{"formula": "NdInPt₂O₇", "sg": "P2, No. 3", "xc": "ML-DFT (r2SCAN)", "hole effective mass mp* [m₀]": 2.45}
{"formula": "Nd3As2Se", "sg": "Immm", "case": "(010) surface", "xc": "ML-DFT (r2SCAN)", "E_vac − EF [eV]": 2.95}
{"formula": "Cu(001) coating on LaOCl(001)", "xc": "ML-r2SCAN+rVV10 with HSE06 band edges", "ΦBn [eV]": 1.57}
{"formula": "Pd3Ag3Sn3GeSi6P12", "sg": "R3m", "xc": "ML-hybrid DFT (HSE06)", "ΔEf [eV atom⁻¹]": -0.24}